Properties predicted by machine learning for known or invented materials

ML-r2SCAN run on CLaScTe (space group P63mc) finished: imaginary dielectric function ε2 (interband only) at 1.5 eV = 9.8
ML-r2SCAN run on Ba8Bi6Co3Pd10W6 (space group R3m) finished: imaginary dielectric function ε2 (interband only) at 1.5 eV = 18.7
ML-r2SCAN run on CaNi3P5Si (space group Immm) finished: imaginary dielectric function ε2 (interband only) at 1.5 eV = 16.3
ML-r2SCAN run on CsO6Te2 (space group Fd-3m) finished: imaginary dielectric function ε2 (interband only) at 1.5 eV = 2.05